Estimates for ideal, clean interfaces

{"formula": "Nb(110) on BaF₂(111)", "xc": "ML-predicted r2SCAN+rVV10", "remark": "this method failed a lab check: a work of adhesion's change between two substrates", "work of separation [J/m²]": 0.71}
{"formula": "P6₃/mmc Hf(0001)/P6₃/mmc Ti₃Al(0001) interface", "xc": "ML-predicted r2SCAN+rVV10", "work of separation [J/m²]": 4.05}
{"formula": "Cmcm ScSi(010)/R3̄m RbNdSe₂(101̄1) interface", "xc": "ML-predicted r2SCAN+rVV10", "remark": "this method failed a lab check: work of separation", "work of separation [J/m²]": 0.68}
{"formula": "Pbcn MgNb₂O₆(100)/Pm3̄m KMnF₃(111) interface", "xc": "ML-predicted r2SCAN+rVV10", "work of separation [J/m²]": 1.02}
{"formula": "P-6m2 WC(11-20) on Fm-3m Pd(110)", "xc": "ML-predicted r2SCAN+rVV10", "work of separation [J/m²]": 4.68}
{"formula": "F4̄3m AlP(110)/Fm3̄m Li₂Te(110) interface", "xc": "ML-predicted r2SCAN+rVV10", "work of separation [J/m²]": 0.5}
{"formula": "Fe(110) on BaSO₄(100)", "xc": "ML-predicted r2SCAN+rVV10", "remark": "this method failed a lab check: a work of adhesion's change between two substrates", "work of separation [J/m²]": 0.71}
{"formula": "P3̄m1 PdTe₂(0001)/P6₂22 NbSi₂(101̄1) interface", "xc": "ML-predicted r2SCAN+rVV10", "work of separation [J/m²]": 1.78}